compound	space group	case	method	remark	(+1/0) charge transition level above the VBM [eV]
y-yttrium disilicate	-	zirconium dopant on an yttrium site	ML-HSE06	further charges may be stable	5.30
Mg3MoN4	No. 31	silicon dopant on a nitrogen site	ML-r2SCAN with HSE06 band edges	further charges may be stable	2.13